Machine-learning estimates, not calculations

At the estimated r2SCAN+rVV10 level, an AlTi4N3(0001)/NaInS2(10-14) stack (remark: this method failed a lab check: work of separation) shows a work of interfacial separation of 2.93 J/m^2.
According to estimated r2SCAN+rVV10, a Ta4N5(100)/Al(100) stack has a work of interfacial separation of 1.91 J/m^2.
According to estimated r2SCAN+rVV10, an AlP(110)/AgAuF4(110) stack has a work of interfacial separation of 1.23 J/m^2.
At the estimated r2SCAN+rVV10 level, a PbI2(0001)/InSe(0001) (P6_3/mmc) stack shows a work of interfacial separation of 0.17 J/m^2.